# Properties predicted by machine learning for materials that may not exist (not simulated directly)

Calculations on cubic KMgF3(100) deposited on hexagonal ZnO(10-10) with ML-r²SCAN+rVV10 with HSE06 band edges yield a band offset VBM(KMgF3) − VBM(ZnO) of -3.16 eV. Calculations on AcCuIO6 (P312, #149) with ML-r²SCAN yield an effective mass of holes of 12.9 m₀. Calculations on As3SSc4Te5Tm2 (P-6m2, #187) with ML-GGA-PBEsol yield a B0 of 65 GPa. Calculations on amorphous Si59Sr41 oxynitride with 35% N with an ML model of a learned potential yield a density (d) of 3.55 g cm⁻³. Calculations on Ba2AuGaN (P21/m) with ML-HSE yield a predicted electronic band gap of 0.00 eV. With ML-r²SCAN with HSE06 band edges, we obtain for a V_Ag center in AgCu2NbSe4 (P-42m, #111) (remark: further charges may be stable) a (0/−1) thermodynamic transition level above the valence band edge of 0.14 eV. With ML-r²SCAN, we obtain for Zr in the Pt matrix (T = 700 K) a ΔG_seg (bulk → GB) of -0.16 eV. Calculations on the (100) face of AuTe2Y (Pnma, #62) (from the bulk band edges) with ML-r²SCAN yield a VBM depth below vacuum of 5.41 eV. Calculations on Ga5Mg4Pd2Sn3Y3 (Pmmm, #47) with ML-DFT-LDA yield a rigidity modulus of 43.5 GPa. Calculations on monolayer α-In2Se3 (tetrahedral In down) on Ni(100) with ML-r²SCAN+rVV10 with HSE06 band edges (remark: this method failed a lab check) yield a Schottky barrier Φn of 0.23 eV. Calculations on Al–Y–Ta–Ga–O glass (13.5 at.% Al, 12.4 at.% Y, 6.4 at.% Ta, 5.2 at.% Ga and 62.5 at.% O) with ML-r²SCAN (remark: a learned potential made the glass) yield a predicted band gap Eg including band-tail states of 4.09 eV. With ML-HSE06 + SOC, we obtain for the AlAs/Si0.0625Ge0.90625Sn0.03125 heterojunction, coherently strained to (001)-oriented GaAs0.6875P0.3125 (remark: this method failed a lab check) a band offset CBM(Si0.0625Ge0.90625Sn0.03125) − CBM(AlAs) of 0.13 eV. Calculations on the β-(In0.125Ga0.875)2O3/β-Al1.25In0.5Ga0.25O3 heterojunction, coherently strained to (010)-oriented β-Al1.25Ga0.75O3 with an ML model of a dielectric-dependent hybrid + SOC (remark: this method failed a lab check) yield a band offset CBM(β-Al1.25In0.5Ga0.25O3) − CBM(β-In0.25Ga1.75O3) of 0.63 eV. With an ML model of the study of adsorption in HSE06 (starting from r²SCAN's structures), we obtain for the (100) face of NaCl-type OSc a ΔE_H* (HSE06) of -0.74 eV. Calculations on F11K4Sb2Zn2 (P4mm, #99) with ML-HSE yield a predicted electronic band gap of 0.00 eV. Calculations on the cubic NaCl(100)/cubic Si(111) interface, coincidence cell 3 with ML-r²SCAN+rVV10 (remark: this method failed a lab check) yield an interfacial work of separation of 0.48 J/m². With an ML model of the study of a defect (r²SCAN, against HSE06's band edges, with one trapped carrier's self-interaction removed), we obtain for a V_Ga center in AlGaNiO4 (P4122, #91) (remark: further charges may be stable) a defect formation energy at mid-gap under the most favorable growth conditions of 3.46 eV. Calculations on La4PtS2Se (P2/m, #10) with ML-HSE yield a predicted electronic band gap of 0.00 eV. With ML-r²SCAN, we obtain for the (102) face of CsGa6Tl (P4/mmm, #123) an E_vac − EF of 3.42 eV. With ML-r²SCAN, we obtain for AgCuF6Sc (C2/c, #15) an effective mass of holes of 8.6 m₀. Calculations on a Zr_i center in AlS (R3m, #160) with an ML model of the study of a defect (r²SCAN+rVV10, against HSE06's band edges) (remark: further charges may be stable) yield a defect formation energy at mid-gap under the most favorable growth conditions of 2.83 eV. Calculations on a Ba_Sc center in Ba2Sc2Te5 (Cmcm, #63) with ML-r²SCAN+rVV10 with HSE06 band edges (remark: further charges may be stable) yield a (+1/0) thermodynamic transition level above the valence band edge of 0.01 eV. Calculations on Mg2Al2O5 (Amm2) with ML-r²SCAN, quasi-harmonic to first order yield an average linear CTE at 300 K (r2SCAN) of 6.8 ppm/K. Calculations on Al2YZn3 (P6/mmm, #191) with ML-r²SCAN yield a free-carrier plasma frequency of 5.30 eV.